Machine-learning estimates, not calculations

Crystal, Theory, Remark, Work of separation [J/m²]
P4/mmm FePt(001) on P-3m1 Rb2PtC2(10-10), estimated r²SCAN+rVV10, this method failed a lab check: work of separation, 0.5
tetragonal SrNb4O6(001) on top of tetragonal Sr4P2O(001), estimated r²SCAN+rVV10, this method failed a lab check: work of separation, 1.6
Au(111) in contact with N-terminated Ta2N(11−21) (ε-Fe2N structure), estimated r²SCAN+rVV10, "this method has passed no lab check, and failed one on pairs that react", 1.5
face-centered cubic Pb(110) on top of β-Co(110), estimated r²SCAN+rVV10, -, 2.6
rhombohedral CuInO2(11-20) on top of rhombohedral NaRhO2(0001), estimated r²SCAN+rVV10, -, 1.2
orthorhombic NiGe(101) on top of cubic MgPd(110), estimated r²SCAN+rVV10, -, 2.6
face-centered cubic Pb(111) on top of tetragonal Ba2Nb5O9(001), estimated r²SCAN+rVV10, -, 0.9
tetragonal SnO2(100) on top of orthorhombic BeSiN2(010), estimated r²SCAN+rVV10, -, 2.8
B1 MgO(100) on top of orthorhombic ZnGeN2(010), estimated r²SCAN+rVV10, -, 0.9
cubic LiCl(100) on top of tetragonal SnF4(001), estimated r²SCAN+rVV10, -, 0.2
Cmcm YGe3(010) on P42/mnm RuO2(110), estimated r²SCAN+rVV10, -, 3.5
Cmcm Fe3Al2Si4(010) on P-3m1 CaZn2As2(0001), estimated r²SCAN+rVV10, this method failed a lab check: work of separation, 2
tetragonal Sn(110) on top of orthorhombic SnS(100), estimated r²SCAN+rVV10, this method failed a lab check: work of separation, 0.4
P42/mnm CrO2(110) on Fdd2 Ba3P4(110), estimated r²SCAN+rVV10, this method failed a lab check: work of separation, 1.6
hexagonal K3Sb(10-10) on top of cubic Na2S(111), estimated r²SCAN+rVV10, -, 0.2
Co2Si-type Ni2Ge(001) on top of face-centered cubic Pt(110), estimated r²SCAN+rVV10, -, 4.7
P63/mmc Pr(0001) on F-43m SiC(111)B, estimated r²SCAN+rVV10, this method failed a lab check: work of separation, 3.9
hexagonal Be(0001) on top of cubic ZnGa2O4(111), estimated r²SCAN+rVV10, this method failed a lab check: work of separation, 2.5
CdI2-type PdTe2(0001) on top of anti-ThCr2Si2-type La2BiO2(101), estimated r²SCAN+rVV10, -, 1.2
fluorite-type PtIn2(110) on top of orthorhombic Ta5B6(010), estimated r²SCAN+rVV10, -, 3
tetragonal Ag2BaGeS4(001) on top of tetragonal K2PtCl4(001), estimated r²SCAN+rVV10, -, 0.4
tetragonal CrO2(101) on top of face-centered cubic Pt(100), estimated r²SCAN+rVV10, -, 2
orthorhombic PtSi(101) on top of CuAu-I-type MnPt(110), estimated r²SCAN+rVV10, -, 3.4
P4/mmm FeNi(101) on P-31m BaSb2O6(11-20), estimated r²SCAN+rVV10, this method failed a lab check: work of separation, 2.8
Pm-3m ErMg(111) on Fm-3m SrF2(111), estimated r²SCAN+rVV10, this method failed a lab check: work of separation, 0.8
P63/mmc Ti3Al(0001) on R-3 NiTiO3(0001), estimated r²SCAN+rVV10, this method failed a lab check: work of separation, 3
Pm-3m BaMoO3(111) on P63/mmc Hf(10-11), estimated r²SCAN+rVV10, -, 2.9
orthorhombic RuGa2(010) on top of trigonal SrGeTeO6(11-22), estimated r²SCAN+rVV10, -, 1.5
Ir(111) on HfSiO4(100) (zircon structure), estimated r²SCAN+rVV10, this method failed a lab check: a work of adhesion's change between two substrates, 1.4
rutile-type IrO2(101) on top of 413 MAX phase AlTi4N3(0001), estimated r²SCAN+rVV10, -, 6.3
P63mc CdSe(11-20) on Fm-3m Na2Se(110), estimated r²SCAN+rVV10, -, 0.4
tetragonal YSi2(001) on top of cubic antiperovskite Ca3PN(110), estimated r²SCAN+rVV10, this method failed a lab check: work of separation, 1